Properties predicted by machine learning for real and hypothetical materials.

crystal, space group, functional, remark, result
trigonal K2 Np1 S6 Sc2, P-3, ML-HSE06, -, optical dielectric constant 4.78
In0.3125Ga0.6875As0.8125Sb0.1875/In0.3125Ga0.6875As0.8125P0.1875 on GaSb(001), -, ML-HSE06+SOC, this method failed a lab check, valence band offset (In0.3125Ga0.6875As0.8125Sb0.1875 relative to In0.3125Ga0.6875As0.8125P0.1875) 0.11 eV
triclinic Cr1 Ir1 O6 Sr2 (0 0 1) surface, P-1, ML-r2SCAN, -, surface energy per unit area 1.42 J/m2
tetragonal La4 O4 Sb3 (1 0 0) surface, I4/mmm, ML-r2SCAN+rVV10, -, surface energy per unit area 0.86 J/m2